Estimates from a network trained on simulations for possibly hypothetical materials

We ran ML-r²SCAN+rVV10 on monoclinic P$_6$H$_{18}$I$_6$N$_2$Pb (space group P2$_1$/c) and found that its Debye temperature is 166 K.
We ran ML-r²SCAN + spin-orbit coupling on monoclinic TlSCl (space group P2$_1$/c) and found that its SOC-induced conduction-band spin splitting is 0 meV.
When triclinic Cu$_2$SbAlSeS$_3$ (space group P1) is calculated with ML-r²SCAN, the ionic dielectric constant is 4.6.
We ran ML-r²SCAN on Li3Ce3Cd2As3O5 (space group P4/nmm) and found that its reflectivity at the dip wavelength is 25 %.
We ran ML-r²SCAN on orthorhombic Sr$_3$Pd$_2$Mg$_9$ (space group Immm) and found that its smallest eigenvalue of the unscreened plasma frequency tensor is 3.7 eV.
We ran ML-r²SCAN+rVV10 and r²SCAN on orthorhombic Ag$_2$SnSe$_2$O (space group Cmc2$_1$) and found that its maximum piezoelectric coupling k² for the thickness mode is 3.1 %.
We ran ML-r²SCAN+rVV10 on Hf10H15CaNO9P2 (space group P-1) and found that its stiffness matrix element C$_{33}$ is 189 GPa.
We ran ML-r²SCAN on hexagonal Tb$_2$MgAl$_8$Ni$_4$Pt (space group P6/mmm) and found that its ρλ product along the least favorable axis is 28 ×10⁻¹⁶ Ω m².
When C8H14N4SeS (space group P-1) is calculated with ML-r²SCAN+rVV10, the A$_U$ is 3.
We ran ML-r²SCAN on rhombohedral SrBiO$_3$ (space group R$\bar{3}$c) and found that its Re(ε) at 633 nm is 3.
When rhombohedral Hf$_2$CdN (space group R$\bar{3}$m) is calculated with ML-r²SCAN, the spectral width of the hyperbolic regime is 0.00 eV.
We ran ML-r²SCAN on tetragonal Ta$_4$Pd$_5$Sn$_5$ (space group I$\bar{4}$) (at 300 K) and found that its frequency at 50% cumulative lattice thermal conductivity is 40 cm⁻¹.
When tetragonal Rb$_2$PaCl$_5$ (space group I4mm) is calculated with ML-r²SCAN+U+rVV10, the in-plane (ab) hole effective mass is 13 m₀.
We ran ML-r²SCAN on cubic Zn$_3$Cd$_3$Cu$_2$Te$_4$Se$_4$ (space group P$\bar{4}$3m) and found that its E$_{coh}$ per atom is 2.7 eV per atom.
We ran ML-r²SCAN + spin-orbit coupling on tetragonal Fr$_2$NiF$_4$ (space group I4/mmm) and found that its SOC-induced conduction-band spin splitting is 0 meV.
When interstitial Ca in CaSi(AsO4)2 (space group C2/m) (in the growth that favours it most) is calculated with ML-r²SCAN with HSE06 band edges (remark: further charges may be stable), the E$_f$(q = +2, E$_F$ = E$_{VBM}$) is -2.2 eV.
We ran ML-r²SCAN+rVV10 shifted to the HSE06 gap on rhombohedral ZnCdSeS (space group R3m) and found that its direct optical absorption coefficient α at λ = 589 nm is 2 per μm.
We ran ML-r²SCAN + spin-orbit coupling on triclinic C$_{26}$H$_{36}$S$_4$O$_8$Mg (space group P$\bar{1}$) and found that its valence-band spin-splitting strength α$_v$ is 0.000 eV Å.
We ran ML-r²SCAN + spin-orbit coupling on monoclinic Sr$_4$Sn$_4$Se$_{11}$ (space group P2$_1$/c) and found that its SOC-induced conduction-band spin splitting is 0 meV.
When hexagonal Be$_2$Ni$_2$Ir (space group P6$_3$/mmc) is calculated with ML-r²SCAN, the min(E$_{non}$-FM) − E$_{FM}$ is 0 meV per magnetic atom.
We ran ML-r²SCAN+U on monoclinic Ba$_3$Co$_2$V$_4$O$_{14}$F$_2$ (space group P2$_1$/c) (at 300 K) and found that its τ$_{median}$ of heat-conducting phonons is 7 ps.
When monoclinic H$_{22}$C$_{22}$N$_5$O$_7$F$_3$ (space group P2$_1$) is calculated with ML-r²SCAN+rVV10, the estimated fundamental gap including spin–orbit effects is 2.7 eV.
When tetragonal SrLaCrO$_4$ (space group I4mm) is calculated with ML-r²SCAN, the Curie-Weiss temperature θ$_{CW}$ is -435 K.
We ran ML-r²SCAN on tetragonal Cu$_3$Sb$_2$PdS$_{10}$ (space group P4/m) and found that its stiffness matrix element C$_{11}$ is 67 GPa.